crystal, symmetry, theory, remark, highest phonon wavenumber at q = 0 (without LO–TO splitting) [cm-1]
La₃Cu₃Sb₄ (lanthanum copper antimonide), No. 220, ML-r2SCAN, without LO-TO splitting, 172
Rb3P11, Pbcn, ML-r2SCAN, without LO-TO splitting, 511
AsCu₂O₇V, No. 8, ML-r2SCAN, without LO-TO splitting, 946
La₂MnVO₆ (lanthanum manganese vanadium oxide), No. 14, ML-r2SCAN+U, without LO-TO splitting, 649
Dy₂MgTiO₆ (dysprosium magnesium titanium oxide), No. 14, ML-r2SCANh, without LO-TO splitting, 709
CrSbO4, P21/c, ML-r2SCAN, without LO-TO splitting, 792
Na3SF, R3, ML-r2SCAN, without LO-TO splitting, 323
YZn₂MoO₆ (yttrium zinc molybdenum oxide), No. 166, ML-r2SCAN, without LO-TO splitting, 780
SrPd2Al3, Cmcm, ML-r2SCAN, without LO-TO splitting, 370
Zn₁₄Co₂Ni₃Se₇ (zinc cobalt nickel selenide), No. 115, ML-r2SCAN, without LO-TO splitting, 292
Bi₄Gd₂Rb₆S₉Te₃, No. 15, ML-r2SCAN, without LO-TO splitting, 285
LiInSeS, C2/m, ML-r2SCAN+rVV10, without LO-TO splitting, 394
HgNpO₄ (mercury neptunium oxide), No. 71, ML-r2SCAN+U, without LO-TO splitting, 781
AlHf₃N₅ (aluminum hafnium nitride), No. 162, ML-r2SCAN, without LO-TO splitting, 756
LaOSbZn, No. 129, ML-r2SCAN, without LO-TO splitting, 404
YRhS₃ (yttrium rhodium sulfide), No. 128, ML-r2SCAN, without LO-TO splitting, 388
As₄BeIn₄Se, No. 160, ML-r2SCAN+rVV10, without LO-TO splitting, 477
K2CdCl3F, Immm, ML-r2SCAN+rVV10, without LO-TO splitting, 363
Ge₂O₇SrTi, No. 5, ML-r2SCAN, without LO-TO splitting, 881
Br₄Hf₆I₆Pu₉S₅, No. 166, ML-r2SCAN+rVV10, without LO-TO splitting, 303
intermetallic Pt₃Ir₇, No. 229, ML-r2SCAN, without LO-TO splitting, 193
Ta₄N₅ (tantalum nitride), No. 87, ML-r2SCAN, without LO-TO splitting, 665
SrKP (strontium potassium phosphide), No. 194, ML-r2SCAN+rVV10, without LO-TO splitting, 220
AgGaAl₄Se₈ (silver gallium aluminum selenide), No. 5, ML-r2SCAN+rVV10, without LO-TO splitting, 398